Task: estimate the ML-r²SCAN+rVV10 result for a Mg(0001) contact to single-layer SnSe$_2$.
Answer: unrelaxed work of separation 6.53 J/m²

Q: What does ML-r²SCAN+rVV10 give for a ZrC(100) contact to single-layer GeSe?
A: The unrelaxed work of separation is 1.03 J/m².

Task: estimate the ML-r²SCAN+rVV10 result for a Ti(0001) contact to single-layer MoSSe (S side down).
Answer: unrelaxed work of separation 3.07 J/m²

Task: estimate the ML-r²SCAN+rVV10 result for a TiN(110) contact to single-layer Sb$_2$Te$_3$.
Answer: unrelaxed work of separation 1.62 J/m²

Q: What does ML-r²SCAN+rVV10 give for a NiTe$_2$ contact to single-layer phosphorene?
A: The unrelaxed work of separation is 0.34 J/m².

Task: estimate the ML-r²SCAN+rVV10 result for a Pt$_3$Sn(111) contact to single-layer ZrS$_2$.
Answer: unrelaxed work of separation 1.05 J/m²

Q: What does ML-r²SCAN+rVV10 give for a Pd(110) contact to single-layer InSe?
A: The unrelaxed work of separation is 1.36 J/m².

Task: estimate the ML-r²SCAN+rVV10 result for a Tl(0001) contact to single-layer BiOI.
Answer: unrelaxed work of separation 0.36 J/m²

Q: What does ML-r²SCAN+rVV10 give for a ZrN(100) contact to single-layer InSe?
A: The unrelaxed work of separation is 1.70 J/m².

Task: estimate the ML-r²SCAN+rVV10 result for a Mo(110) contact to single-layer PdS$_2$.
Answer: unrelaxed work of separation 4.59 J/m²

Task: estimate the ML-r²SCAN+rVV10 result for a CoSi$_2$(110) contact to single-layer WSe$_2$.
Answer: unrelaxed work of separation 0.51 J/m²

Q: What does ML-r²SCAN+rVV10 give for an Au(100) contact to single-layer antimonene?
A: The unrelaxed work of separation is 1.07 J/m².

Q: What does ML-r²SCAN+rVV10 give for an AuAl$_2$(111) contact to single-layer WSSe (S side down)?
A: The unrelaxed work of separation is 0.59 J/m².

Task: estimate the ML-r²SCAN+rVV10 result for monolayer WSe2 on Ag(110).
Answer: unrelaxed work of separation 0.69 J/m²

Task: estimate the ML-r²SCAN+rVV10 result for a NbC(100) contact to single-layer ZrS$_2$.
Answer: unrelaxed work of separation 1.06 J/m²

Task: estimate the ML-r²SCAN+rVV10 result for monolayer GeSe on Sb(01-12).
Answer: unrelaxed work of separation 0.43 J/m²

Q: What does ML-r²SCAN+rVV10 give for a Rh(111) contact to single-layer MoTe$_2$?
A: The unrelaxed work of separation is 1.68 J/m².

Task: estimate the ML-r²SCAN+rVV10 result for a RuO$_2$(110) contact to single-layer SnO.
Answer: unrelaxed work of separation 1.58 J/m²

Task: estimate the ML-r²SCAN+rVV10 result for a HfTe$_2$ contact to single-layer BiOCl.
Answer: unrelaxed work of separation 0.20 J/m²

Task: estimate the ML-r²SCAN+rVV10 result for an As(01$\bar{1}$2) contact to single-layer α-In$_2$Se$_3$ (octahedral In down).
Answer: unrelaxed work of separation 0.35 J/m²

Task: estimate the ML-r²SCAN+rVV10 result for a RhTe$_2$ contact to single-layer SnS.
Answer: unrelaxed work of separation 0.40 J/m²

Q: What does ML-r²SCAN+rVV10 give for a Pd(100) contact to single-layer ZrS$_3$?
A: The unrelaxed work of separation is 2.33 J/m².

Q: What does ML-r²SCAN+rVV10 give for monolayer Bi2Se3 on Mo(110)?
A: The unrelaxed work of separation is 4.78 J/m².

Q: What does ML-r²SCAN+rVV10 give for a WSi$_2$(110) contact to single-layer ZrS$_2$?
A: The unrelaxed work of separation is 1.03 J/m².